Learned estimates of DFT results for materials that may not exist.

Calculations on a crystalline AuZrN2/Al2O3 gate stack with ML-r2SCAN (remark: a learned potential made the glass; this method failed a lab check) yield an effective metal work function of 4.26 eV.
Calculations on In2S (Pn-3m) (T = 300 K) with ML-r2SCAN yield a kL (no isotope scattering) of 1.05 W m⁻¹ K⁻¹.
Calculations on V4Ni2N (P-3m1) with ML-r2SCAN yield an ωp of 2.47 eV.
With ML-DD-RSH-CAM, we obtain for a germanium-on-tantalum antisite (GeTa) in Zr6GeTa2O18 (C2/c) (remark: further charges may be stable) an E(+/0) - E_VBM of 0.98 eV.
Calculations on MnAs (10-10) deposited on CaF2 (111) with ML-r2SCAN+rVV10 with HSE06 band edges (remark: this method failed a lab check) yield an n-type Schottky barrier of 3.93 eV.
With ML-r2SCAN+rVV10, we obtain for the (010) surface of SrYGaS4 (P21/m) a surface energy of 0.60 J/m^2.
With ML-r2SCAN+rVV10, we obtain for F-43m CuI(110) on Cmcm InVO4(011), fit 2 (remark: this method failed a lab check) a work of separation W_sep of 0.47 J/m^2.
With ML-HSE06, we obtain for the (0001) surface of NZP-type BaTi4(PO4)6 (from the bulk band edges) an ionisation energy of 9.01 eV.
Calculations on CoO2 in bilayer form with ML-r2SCAN+rVV10 (remark: this method failed a lab check) yield an ideal work of separation of 0.376 J/m^2.
Calculations on N26H46Si2 (P-1) with ML-r2SCAN+rVV10 yield a me* of 0.62 mₑ.
With ML-r2SCAN and HSE06, we obtain for AgSO4 (C2/c) an electronic dielectric constant of 4.45.
Calculations on the (201) surface of VMoPt2 (Cmmm) with ML-r2SCAN yield a surface energy of 2.46 J/m^2.
With an ML model of a learned potential, we obtain for a-GeAsTeSeS (atomic ratio Ge:As:Te:Se:S = 5:21:14:49:11) a ρ of 4.23 g cm⁻³.
With ML-r2SCAN, we obtain for BaIn2As2O7 (R32) a static dielectric constant ε0 of 9.0.
Calculations on a-GeSbTeS (atomic ratio Ge:Sb:Te:S = 5:52:22:21) with ML-r2SCAN+rVV10 (remark: a learned potential made the glass) yield a ρ of 5.39 g cm⁻³.
With ML-r2SCAN+rVV10 with HSE06 band edges, we obtain for Cu2SiS3 (010) on a MgRh2O4 (100) substrate a VBO (Cu2SiS3 relative to MgRh2O4) of 0.61 eV.
With ML-r2SCAN+rVV10, we obtain for N20H30Cl2O2P2Zn (P-1) a formation energy of -0.50 eV/atom.
Calculations on the (110) surface of HfGe4O (C2/c) with ML-r2SCAN+rVV10 yield a WF of 4.59 eV.
With ML-r2SCAN+rVV10, we obtain for the (100) surface of Sr4BiPI2 (P2/m) (from the bulk band edges) an ionisation energy of 3.77 eV.
Calculations on Cs15InMo8O32 (R-3m) with ML-HSE06 yield an estimated band gap Eg of 4.39 eV.
Calculations on CaPb3Te4 (R-3m) with ML-r2SCAN+rVV10 yield a shear modulus of 25.3 GPa.
With ML-r2SCAN with hybrid band edges, we obtain for amorphous Al0.8Er0.2O1.5 on Si (remark: a learned potential made the glass; this method failed a lab check; 4f levels left out) an electron barrier height of 1.62 eV.
With ML-r2SCAN, we obtain for Sn6Hg2Ge6Te11Se4 (R-3m) a shear modulus of 15.8 GPa.
Calculations on the (001) surface of CsAl3Tl3IrF24 (C2/m) (from the bulk band edges) with ML-r2SCAN yield an ionisation energy of 8.46 eV.
Calculations on GaPO4 (0001) on a tetragonal TlInS2 (110) substrate with ML-r2SCAN+rVV10 with HSE06 band edges yield a VBO (GaPO4 relative to TlInS2) of -3.12 eV.
Calculations on Ca2Al4Si5O18 (P-3m1) with ML-HSE06 yield an estimated band gap Eg of 6.48 eV.
With ML-r2SCAN, we obtain for GdSiScO5 (Pnma) a shear modulus of 72 GPa.
With an ML model of the study of adsorption in HSE06+D4 (starting from r2SCAN's structures), we obtain for the (100) surface of MoCo2Ru (P4/mmm) a HSE06+D4 adsorption energy of oxygen of -1.33 eV.
Calculations on H13C16S3Br3 (P-1) with ML-r2SCAN+rVV10 yield an effective mass of holes of 4.8 mₑ.
Calculations on paired Cu-on-C and C-on-Cu antisites in C6H20CuMnO16 (P-1) (charge: 0) with ML-r2SCAN yield an antisite pair formation energy (nearby sites) of 1.86 eV.
Calculations on NaHoS2 (0001) on a hexagonal BN (0001) substrate, lattice match 2 with ML-r2SCAN+rVV10 with HSE06 band edges (remark: 4f levels left out) yield a VBO (NaHoS2 relative to BN) of 3.13 eV.
With ML-r2SCAN and r2SCAN+rVV10, we obtain for NaLiAlBr5 (Cm) a static dielectric constant ε0 of 5.93.